Within ML-DFT-r2SCAN, Gd2MnNaAs2O2 (P-4m2) is found to have a frequency of the highest phonon mode of 536 1/cm. Within ML-DFT-r2SCAN, Ba2Sr3Te10O25 (P-1) is found to have a frequency of the highest phonon mode of 803 1/cm. Mn2GeS4 (Pnma) was studied in ML-DFT-r2SCAN, where its frequency of the highest phonon mode equals 419 1/cm. SnSeO4 (P-1) was studied in ML-r2SCAN+rVV10, where its frequency of the highest phonon mode equals 890 1/cm. Na4Li5(BS3)3 (C2/c) was studied in ML-DFT-r2SCAN, where its frequency of the highest phonon mode equals 869 1/cm. Ca2Pb3O8 (C2/m) was studied in ML-DFT-r2SCAN, where its frequency of the highest phonon mode equals 593 1/cm. WSi2P2 (P1) was studied in ML-DFT-r2SCAN, where its frequency of the highest phonon mode equals 538 1/cm. CaMgAl2Si2Sb6 (P63mc) was studied in ML-DFT-r2SCAN, where its frequency of the highest phonon mode equals 379 1/cm. MgCo2F6 (P42/mnm) was studied in ML-r2SCAN+U, where its frequency of the highest phonon mode equals 571 1/cm. Within ML-r2SCAN+rVV10, bismuth oxide bromide (P4/nmm) is found to have a frequency of the highest phonon mode of 550 1/cm. Ba3GaRhO6 (R-3c) was studied in ML-DFT-r2SCAN, where its frequency of the highest phonon mode equals 605 1/cm. Bi2MgVO6 (P21/c) was studied in ML-r2SCAN+U, where its frequency of the highest phonon mode equals 705 1/cm. Within ML-DFT-r2SCAN, TaTi9Si4 (I4/mmm) is found to have a frequency of the highest phonon mode of 425 1/cm. Within ML-DFT-r2SCAN, Ag2FeGeS4 (I-4) is found to have a frequency of the highest phonon mode of 379 1/cm. Within ML-DFT-r2SCAN, EuPb3 (Pm-3m) is found to have a frequency of the highest phonon mode of 123 1/cm. LaPdSi3 (I4mm) was studied in ML-DFT-r2SCAN, where its frequency of the highest phonon mode equals 371 1/cm.